These calculated values have been blurred a little, so none is exact.

This section concerns Pb in place of Ge or Si at the interface of Ge on Si(111) (1.95×10¹⁴ per cm²), whose energy change on moving the impurity from bulk germanium to the interface in approximate DFT (r2SCAN) is -0.03 eV.
Approximate hybrid DFT (HSE06) energy change on moving the impurity from bulk germanium to the interface for Cu as an interstitial at the interface of Ge on Si0.25Ge0.75(001) (1.59×10¹⁴ per cm²) (remark: another sort of site lies lower; the alloy is an ordered stand-in): -0.05 eV.
Next is Rh(001) on LiF(001) (rock salt structure) (remark: this method failed a lab check: a work of adhesion's change between two substrates), where approximate r2SCAN+rVV10 puts the work of separation W_sep at 0.24 J/m^2.
Note that the approximate r2SCAN (Ansatz, on VASP's structure) segregation energy relative to the bulk for the phosphorus impurity replacing the silicon atom at site 1 (surrounded by 4 Si) in atomic layer 3 of sample 23 of an amorphous Ti₀.₅₀(Si,Ge)0.50 contact to Si₀.₅Ge₀.₅ is -0.68 eV.
When aluminum incorporated on the zinc sublattice next to the indium vacancy (Al_{Zn}–V_{In}) in indium gallium zinc oxide InGaZnO₄ (No. 10, compositionally ordered alloy) (remark: Al_Zn–v_In(+1) can rearrange into a lower defect; the host may rearrange around Al_Zn–v_In(+1); Al_Zn–v_In can rearrange into a lower defect) is treated with approximate hybrid DFT (HSE06), the charge-state transition level (+1/−1) under the CBM is 1.57 eV.
In approximate DFT (r2SCAN), the charge-state transition level (−1/−2) referenced to the VBM associated with Sb on Si's site next to a vacancy of Ge in zinc-blende SiGe (F-43m, an ordered alloy) (remark: Sb_Si–v_Ge(-1) can rearrange into a lower defect; Sb_Si–v_Ge(-2) can rearrange into a lower defect; Sb_Si–v_Ge can rearrange into a lower defect) is about 0.94 eV.
At the approximate HSE06 with spin–orbit coupling level, the hole barrier from In₀.₈₁₂₅Ga₀.₁₈₇₅As into InAs₀.₈₁₂₅P₀.₁₈₇₅ for InₓGa₁₋ₓAs (x = 0.8125)/InAs₁₋ₓPₓ (x = 0.1875) (substrate: GaSb(001)) is about 0.1 eV.
Using approximate HSE06 with spin–orbit coupling, we find that the hole barrier from MgS₀.₃₇₅Te₀.₆₂₅ into InAs₀.₇₅Sb₀.₂₅ for MgS₁₋ₓTeₓ (x = 0.625)/InAs₁₋ₓSbₓ (x = 0.25) (substrate: InAs(110)) is about -1.3 eV.
Approximate hybrid DFT (HSE06) | magnesium incorporated on the zirconium sublattice next to silicon incorporated on the zirconium sublattice (Mg_{Zr}–Si_{Zr}) in m-ZrO₂ | metastable charge-state transition level (−1/−2) under the CBM | about 3.67 eV
Going by approximate HSE06 with spin–orbit coupling, the segregation energy relative to the bulk for S for Ge in plane 3 (site 3, with 1 Ti, 1 Ge and 2 Si as neighbours) at a contact of amorphous Ti0.62(Si,Ge)0.38 on Si0.5Ge0.5, sample 3 should be -2.40 eV.
The approximate DFT (r2SCAN) value of the energy barrier for three-dimensional migration for zirconium interstitial migration in rock-salt MgO (q = +2, unpaired electrons: 2) (remark: In r2SCAN a form with the displaced host atom further from the guest, or the host further rearranged, lies up to 0.6 eV below the lowest compact form; If the spin changes on the way, to 0 unpaired electrons, the barrier in r2SCAN could be as low as 0.55 eV; If the spin changes on the way, to 0 unpaired electrons, the barrier in HSE06 could be as low as 0.45 eV) is 1.06 eV.
With the approximate DFT (r2SCAN) functional, the W_sep (unrelaxed) for Sc3Sr on amorphous HfO2 (remark: a learned potential made the glass) works out to 3.37 J/m^2.
This section concerns the interface of In0.25Ga0.75As on GaAs(001), whose electron barrier from GaAs into In₀.₂₅Ga₀.₇₅As in approximate hybrid DFT (HSE06) is about -0.08 eV.
Applied to tetragonal CdSnP₂(110) on top of cubic KMgH₃(110), approximate r2SCAN+rVV10 with HSE06 band edges gives the electron barrier from KMgH₃ into CdSnP₂ as about -0.4 eV.
The approximate hybrid DFT (HSE06) value of the charge-state transition level (+1/0) under the CBM for the tungsten vacancy next to hydrogen at an interstitial site (V_{W}–Hᵢ) in 2H-WSe₂ is about 1.76 eV.
Estimated intergranular segregation free energy for Ag alloyed with Pt (T = 450 K) (approximate DFT (r2SCAN)): about -0.03 eV.
